Estimates for ideal, clean interfaces

At the ML-r2SCAN+rVV10 level, the tetragonal CuAl2 (101)/tetragonal TiAl3 (001) interface shows a work of separation of 2.96 J/m². According to ML-r2SCAN+rVV10, the CsCl-type NdCd (100)/monoclinic SrNb2O6 (010) interface (remark: this method failed a lab check: work of separation) has a work of separation of 2.02 J/m². According to ML-r2SCAN+rVV10, Li(110) on WO3(010) (monoclinic tungsten trioxide structure) (remark: this method failed a lab check: a work of adhesion's change between two substrates) has a work of separation of 2.69 J/m². At the ML-r2SCAN+rVV10 level, the tetragonal CaMoO4 (001)/orthorhombic Y3TaO7 (010) interface shows a work of separation of 1.09 J/m². At the ML-r2SCAN+rVV10 level, Pnna SnWO4(010) on R-3 ZnSnF6(01-12) shows a work of separation of 0.36 J/m². At the ML-r2SCAN+rVV10 level, the hexagonal Hf5Ge3 (10-10)/hexagonal Hf (10-11) interface shows a work of separation of 3.7 J/m². At the ML-r2SCAN+rVV10 level, the TaN (10-11) (P-62m)/cubic TaIr3 (110) interface shows a work of separation of 4.16 J/m². According to ML-r2SCAN+rVV10, the pyrochlore La2Zr2O7 (110)/tetragonal CuAlS2 (110) interface has a work of separation of 0.99 J/m². According to ML-r2SCAN+rVV10, the L12 CuAu3 (110)/tetragonal Sn (100) interface has a work of separation of 1.88 J/m². At the ML-r2SCAN+rVV10 level, the hexagonal MoN (11-20)/cubic FeCo (110) interface shows a work of separation of 3.65 J/m². According to ML-r2SCAN+rVV10, Fm-3m Co2MnGa(100) on Pnma Sb2S3(100) (remark: this method failed a lab check: work of separation) has a work of separation of 2.04 J/m². According to ML-r2SCAN+rVV10, I4/mcm CoSn2(101) on P4/mmm MnPt(101) has a work of separation of 2.37 J/m². According to ML-r2SCAN+rVV10, Pm-3m HoRh(111) on Pm-3m ScAl3(111) has a work of separation of 3.3 J/m². At the ML-r2SCAN+rVV10 level, the orthorhombic IrSi (010)/tetragonal Cu2ZnGeSe4 (101) interface (remark: this method failed a lab check: work of separation) shows a work of separation of 1.88 J/m². At the ML-r2SCAN+rVV10 level, P63/mmc LiO(0001) on R3m MoS2(0001) shows a work of separation of 0.45 J/m². At the ML-r2SCAN+rVV10 level, the bcc Cr (100)/triclinic Nb2Se9 (010) interface (remark: this method failed a lab check: work of separation) shows a work of separation of 2.69 J/m². According to ML-r2SCAN+rVV10, the orthorhombic Cr3C2 (100)/orthorhombic GeS (100) interface (remark: this method failed a lab check: work of separation) has a work of separation of 2.57 J/m². According to ML-r2SCAN+rVV10, the cubic Laves phase PrPt2 (110)/tetragonal CuAlSe2 (110) interface (remark: this method failed a lab check: work of separation) has a work of separation of 1.62 J/m². At the ML-r2SCAN+rVV10 level, the monoclinic NbAs2 (20-1)/cubic GaAs (110) interface (remark: this method failed a lab check: work of separation) shows a work of separation of 0.98 J/m². According to ML-r2SCAN+rVV10, the cubic PtAl (100)/MAX-phase Zr2InN (0001) interface has a work of separation of 3.85 J/m². According to ML-r2SCAN+rVV10, the trigonal Mg4Ta2O9 (0001)/trigonal Se (10-10) interface has a work of separation of 0.6 J/m². According to ML-r2SCAN+rVV10, the cubic NbO (110)/orthorhombic PtGe2 (101) interface has a work of separation of 1.93 J/m². According to ML-r2SCAN+rVV10, the monoclinic NbSe3 (001)/tetragonal InGaP2 (100) [zincblende (110)] interface (remark: this method failed a lab check: work of separation) has a work of separation of 0.51 J/m². According to ML-r2SCAN+rVV10, the antifluorite Rh2P (111)/hexagonal ZnO (11-20) interface (remark: this method failed a lab check: work of separation) has a work of separation of 1.27 J/m². According to ML-r2SCAN+rVV10, the fcc Al (110)/β-Mn-type Mo3Al2C (110) interface has a work of separation of 3.45 J/m². At the ML-r2SCAN+rVV10 level, the bcc Na (110)/rhombohedral CuAlO2 (01-12) interface (remark: this method failed a lab check: work of separation) shows a work of separation of 0.7 J/m². At the ML-r2SCAN+rVV10 level, the rhombohedral Ni3Se2 (10-11)/ε-Cu15Si4 (100) interface shows a work of separation of 1.67 J/m². According to ML-r2SCAN+rVV10, the rutile IrO2 (110)/rock-salt NdTe (100) interface has a work of separation of 3.01 J/m². According to ML-r2SCAN+rVV10, the hexagonal CdS (10-10)/orthorhombic BaTiO3 (100) interface has a work of separation of 0.73 J/m². At the ML-r2SCAN+rVV10 level, R-3c LaCuO3(11-20) on Fm-3m K2S(110) (remark: this method failed a lab check: work of separation) shows a work of separation of 1.23 J/m². According to ML-r2SCAN+rVV10, Pb (111) on top of ZnGa2O4 (001) (spinel type) (remark: this method failed a lab check: a work of adhesion's change between two substrates) has a work of separation of 0.83 J/m². According to ML-r2SCAN+rVV10, the fcc Al (100)/orthorhombic antiperovskite Sr3SiO (010) interface (remark: this method failed a lab check: work of separation) has a work of separation of 1.24 J/m².